Machine-learning estimates, not calculations

## ordered Hf0.5Zr0.5O2 in Pc, Al-for-Zr substitution complexed with a Hf-on-O antisite, alloy in an ordered configuration
ML-predicted HSE06 results
E_bind for Fermi energy at mid-gap (energy released on pairing): 2.6 eV

## rutile titanium dioxide, Ga-for-O substitution complexed with a Sc-for-Ti substitution
ML-estimated HSE06 results
E_bind for Ga_{O}⁻¹ + Sc_{Ti}⁻¹ ⇌ (Ga_{O}–Sc_{Ti})⁻² (energy released on pairing): -0.06 eV

## hexagonal lanthanum oxide, Cl-for-O substitution complexed with Cl at an interstitial site
ML-predicted HSE06 results
E_bind for Cl_{O}⁻¹ + Cl_{i}⁻¹ ⇌ (Cl_{O}–Cl_{i})⁻² (energy released on pairing): 0.5 eV

## zircon-type hafnium silicate, Mn-for-Si substitution complexed with a P-for-Si substitution
surrogate HSE06 results
E_bind for Mn_{Si}⁺¹ + P_{Si}⁺¹ ⇌ (Mn_{Si}–P_{Si})⁺² (energy released on pairing): -0.24 eV

## θ-Al2O3 in C2/m, O on Al's site next to interstitial H
ML-HSE06 results
E_bind for O_{Al}⁻³ + H_{i}⁻¹ ⇌ (O_{Al}–H_{i})⁻⁴ (energy released on pairing): 0.64 eV

## diamond-cubic germanium, substitutional Ga atom complexed with C at an interstitial site
surrogate HSE06 results
E_bind for Ga_{Ge}⁻¹ + C_{i}⁺¹ + h⁺ ⇌ (Ga_{Ge}–C_{i})⁺¹ (energy released on pairing): 0.81 eV

## bixbyite indium oxide in Ia-3, Be-for-In substitution complexed with a Li-for-In substitution
ML-predicted HSE06 results
E_bind for Be_{In}⁰ + Li_{In}⁻¹ ⇌ (Be_{In}–Li_{In})⁻¹ (energy released on pairing): 1.15 eV

## ZnTe in F-43m, Al on Zn's site next to interstitial Co
estimated HSE06 results
E_bind for Al_{Zn}⁺¹ + Co_{i}⁺¹ ⇌ (Al_{Zn}–Co_{i})⁺² (energy released on pairing): -0.3 eV

## hexagonal boron nitride, Al-for-B substitution complexed with Fe at an interstitial site
ML-estimated HSE06 results
E_bind for Al_{B}⁰ + Fe_{i}⁺² ⇌ (Al_{B}–Fe_{i})⁺² (energy released on pairing): 0.64 eV

## diamond (carbon), Be at an interstitial site complexed with Cu at an interstitial site
surrogate HSE06 results
E_bind for neutral defects (energy released on pairing): 1.7 eV

## gallium antimonide-I, F-for-Sb substitution complexed with a Se-for-Sb substitution
estimated HSE06 results
E_bind for F_{Sb}⁰ + Se_{Sb}⁺¹ ⇌ (F_{Sb}–Se_{Sb})⁺¹ (energy released on pairing): 0.44 eV

## zircon (ZrSiO4), Be-for-Si substitution complexed with a N-for-O substitution
surrogate HSE06 results
E_bind for Be_{Si}⁰ + N_{O}⁺¹ ⇌ (Be_{Si}–N_{O})⁺¹ (energy released on pairing): 3.47 eV